Rough figures, taken from calculations and perturbed at random.

Property: transition level above valence band (+1/0); system: B on Al's site next to Hf on Al's site in wurtzite AlN (P63mc); approximate r2SCAN value: about 3.97 eV.
For migration of the Ge_{Au}–Va_{Au} pair in fcc gold, the approximate r2SCAN solute-vacancy binding energy (positive if they attract) is about 0.11 eV.
Checked the approximate r2SCAN+rVV10 with HSE06 band edges electron barrier from the lower sheet into the upper for the WS2/PtTe2 vdW heterojunction and got -0.08 eV.
System: substitutional molybdenum on the indium site complexed with a vacant indium site in bixbyite indium sesquioxide; functional: approximate HSE06; binding energy (positive if they attract) (between neutral defects): about 4.46 eV.
In the approximate HSE06 description of substitutional fluorine on the oxygen site complexed with substitutional tin on the hafnium site in monoclinic hafnium dioxide (#14), the metastable transition level below conduction band (+1/0) is about 1.18 eV.
The short answer is that the approximate HSE06 transition level above valence band (-1/-2) for substitutional calcium on the gallium site complexed with the fluorine interstitial in wurtzite gallium mononitride (#186) (remark: Ca_Ga–F_i can rearrange into a lower defect) is 1.73 eV.
For reference, the approximate r2SCAN+rVV10 with HSE06 band edges electron barrier from the lower sheet into the upper for HfSe2 on PtTeSe is about -0.38 eV.
We consider iron incorporated on aluminum, gallium or indium sites at the interface between In0.5Al0.5As and the In0.5Ga0.5As(001) substrate (1.44×10¹⁴ per cm²), for which the approximate HSE06 segregation energy (from the interior of In0.5Ga0.5As) is about 0.0 eV.
For a system consisting of substitutional aluminum on the zirconium site complexed with substitutional carbon on the oxygen site in HfZrO4 (hafnium zirconate) (#7, an ordered alloy), the approximate r2SCAN metastable transition level above valence band (+2/+1) is about 2.95 eV.
For substitutional chlorine on the sulfur site complexed with substitutional chlorine on the sulfur site in zinc-blende ZnS (#216), the metastable transition level above valence band (+2/+1) expected from approximate HSE06 is 3.15 eV.
Method: approximate r2SCAN; property: lowest energy found relative to the nearest pair (charge +1, 4.52 Å apart); structure: N on Si's site next to Sn on Si's site in diamond cubic Si (Fd-3m); value: 0.55 eV.
In the case of Ga_Ge or Ga_Si at the Si0.75Ge0.25/Si(110) interface (1.19×10¹⁴ per cm²) (remark: the alloy is an ordered stand-in), the segregation energy (from the interior of Si0.75Ge0.25) from approximate HSE06 is 0.1 eV.
